Estimates, from a fitted model

For each compound: ML-estimated highest optical mode frequency [cm⁻¹]; ML-estimated room-temperature thermal conductivity [W m⁻¹ K⁻¹]; ML-estimated formation energy [eV/atom]
CsAuC$_2$N$_2$: 2262 1.42 0.00
Ba$_2$In$_2$Fe$_4$Se$_9$: 268 1.10 -0.93
DyMo16S44: 535 4.23 -0.68
SrZrTi$_3$H$_2$O$_{10}$: 1637 1.73 -3.00
CeMnO$_3$: 601 3.44 -2.99
C$_{16}$H$_8$Ir$_2$B$_2$O$_2$: 3350 3.90 -0.05
Rb$_3$W$_2$Cl$_9$ (P6$_3$/m, No. 176): 340 1.14 -1.60
Pt$_{0.92}$Cl$_{0.08}$Ge$_{0.85}$Al$_{0.12}$Bi$_{0.035}$: 336 6.8 -0.48
BaCrTe$_4$: 239 2.15 -0.80
SnIrO$_4$: 781 24.2 -1.37
CGeTa2: 633 28.7 -0.54
Li$_2$PtO$_2$: 617 5.6 -1.50
SCN: 2492 4.46 0.50
K2Rh2Te: 261 10.7 -0.44
AgPC: 1592 4.38 0.57
HgC$_2$P$_2$: 1753 4.94 0.62
NaSn$_2$N$_3$: 704 14.1 -0.16
CoH18C2Se2N2O12: 3475 0.98 -0.87
Cd$_{0.02}$Co$_{0.98}$H$_2$O$_2$: 3690 6.6 -1.12
Tm(InS2)3: 345 1.22 -1.13
Br$_2$Xe: 264 1.06 -0.10
Lu$_2$MgSnO$_6$: 687 4.14 -3.17
Co3MoF12: 686 1.74 -2.41
LiZn$_{0.7}$Mg$_{2.3}$P$_3$O$_{11}$: 1207 2.01 -2.77
Si$_{0.01}$As$_{0.99}$: 286 11.2 0.00
Ti$_3$Nb$_3$Cl$_{17}$: 416 1.41 -1.66
Ba2Ni(FO)2: 539 2.58 -2.96
Eu$_{0.05}$La$_{0.95}$Mg$_{0.6}$Sb$_2$: 222 3.96 -0.97
Li$_5$InO$_4$: 616 6.5 -2.05
Ca$_3$Cr$_2$N$_6$: 963 5.3 -0.95
YZnB$_5$O$_{10}$ (P2$_1$/c, No. 14): 1314 5.8 -2.85
HgBi$_2$I$_8$: 167 0.315 -0.36